# A fitted model's guesses (not first-principles results)

I41/amd WB(112) on P21/c HfO2(111); ML-r2SCAN+rVV10 with HSE06 band edges (remark: this method failed a lab check); hole barrier 3.7 eV
Fm-3m Ag(100) on R3m CsGeI3(11-20); ML-r2SCAN+rVV10 with HSE06 band edges (remark: this method failed a lab check); hole barrier 0.4 eV
cubic SrO (100) covered by rock-salt NdS (100); ML-r2SCAN+rVV10 with HSE06 band edges (remark: this method failed a lab check; 4f levels left out); hole barrier 4.1 eV
tetragonal PbClF (001) covered by tetragonal TiAl3 (001); ML-r2SCAN+rVV10 with HSE06 band edges (remark: this method failed a lab check); hole barrier 3.5 eV
Fm-3m Al(100) on P42/mnm MgSb2O6(001), fit 2; ML-r2SCAN+rVV10 with HSE06 band edges (remark: this method failed a lab check); hole barrier 3.2 eV
cubic SiGe (110) covered by orthorhombic Pd3Te2 (010); ML-r2SCAN+rVV10 with HSE06 band edges (remark: this method failed a lab check); hole barrier 0.2 eV
orthorhombic AlInN2 (100) [wurtzite (11-20)] covered by fcc Al (100); ML-r2SCAN+rVV10 with HSE06 band edges (remark: this method failed a lab check); hole barrier 2.2 eV
tetragonal BaWO4 (001) covered by tetragonal TiGa3 (112); ML-r2SCAN+rVV10 with HSE06 band edges (remark: this method failed a lab check); hole barrier 4.8 eV